Values estimated by a neural network:

compound, space group, system, method, remark, result
beryllium platinum bromide (BePtBr6), No. 20, -, ML-HSE06, -, predicted band gap E_g 2.34 eV
Bi2Zr6O15, P-1, -, ML-r2SCAN, -, electronic part of the relative permittivity at the r²SCAN level 5.07
BaMoO4, I41/a, interstitial Be, ML-DD-RSH-CAM, further charges may be stable, acceptor level (0/1−) above E_v 6.58 eV
As4Mg2SiSn, No. 82, Li substitutional on Mg, ML-r2SCAN with HSE06 band edges, further charges may be stable, acceptor level (0/1−) above E_v 0.09 eV
face-centered cubic gold, -, dilute Sn impurity, ML-r2SCAN, -, heat of solution ΔH_sol from the pure element 0.10 eV
I-42m Cu2ZnGeSe4(101) on C2/c Nb2O5(111), -, -, ML-r2SCAN+rVV10, this method failed a lab check, separation work 0.66 J m⁻²
tricalcium borate (Ca3(BO3)2), No. 58, -, ML-HSE06, -, predicted band gap E_g 6.27 eV
Mg2La/3C-SiC(110) contact, -, -, ML-r2SCAN, -, interfacial energy σ 1.47 J m⁻²